Task: estimate the ML-r2SCAN meta-GGA result for Ti$_{4}$Ni$_{2}$Sc$_{3}$ (#164).
Answer: modulus of elasticity in tension 97 GPa